ML-r2SCAN+rVV10 with HSE06 band edges gives the Ir (111)–ML ZrS3 interface (remark: this method failed a lab check) a φBn of 0.26 eV.